formula	symmetry	case	theory	remark	result
SnBi$_{2}$Te$_{4}$	R$\bar{3}$m, No. 166	-	ML-r²SCAN+rVV10, quasi-harmonic to first order	-	direction-averaged linear expansion coefficient α$_{L}$(300 K) computed with the r2SCAN functional 16.6 10⁻⁶/K
fluorite ThO$_{2}$(110)/tetragonal MgH$_{2}$(100) interface	-	-	ML-r²SCAN+rVV10 with HSE06 band edges	-	valence band offset E$_{v}$(film) − E$_{v}$(substrate) -0.86 eV
Gd$_{0.7}$Mg$_{0.3}$O$_{1.35}$ on Si$_{3}$Ge	-	-	ML-r²SCAN with hybrid band edges	a learned potential made the glass; this method failed a lab check	electron injection barrier 1.87 eV
tetragonal ZrO$_{2}$(001)/hexagonal AlN(10$\bar{1}$0)	-	-	ML-r²SCAN+rVV10	this method failed a lab check	work of separation per unit area 2.32 J m-2
Zn$_{4}$S(PS$_{4}$)$_{2}$	P2$_{1}$/c, No. 14	interstitial sulfur (S$_{i}$), in the growth that favours it most	ML-r²SCAN with HSE06 band edges	further charges may be stable	formation energy (E$_{F}$ = E$_{g}$/2) 1.11 eV
cubic LaNi$_{2}$(100)/P-AuBr(001)	-	-	ML-r²SCAN+rVV10 with HSE06 band edges	this method failed a lab check	Schottky barrier height for electrons 1.37 eV
NbCr$_{2}$/3C-SiC(110) contact	-	-	ML-r2SCAN	-	areal energy density of the interface 1.98 J m-2
NiTh(BO$_{3}$)$_{2}$	R$\bar{3}$, No. 148	-	ML-r²SCAN+U	-	estimated bandgap 4.37 eV